A fitted model's guesses for materials that may not exist

Cr5FrSe8 in C2/m
functional: ML-r2SCAN meta-GGA
remark: without LO-TO splitting
highest optical phonon frequency at Γ: 288 cm-1

CaMnO8P2Sr in P-1
functional: ML-r²SCAN+U
remark: without LO-TO splitting
highest optical phonon frequency at Γ: 1129 cm-1

MnGa6Ir2Rh2 in P-1
functional: ML-r²SCAN+rVV10
remark: without LO-TO splitting
highest optical phonon frequency at Γ: 267 cm-1

B6MnO12Sr2 in R-3c
functional: ML-r2SCAN meta-GGA
remark: without LO-TO splitting
highest optical phonon frequency at Γ: 1522 cm-1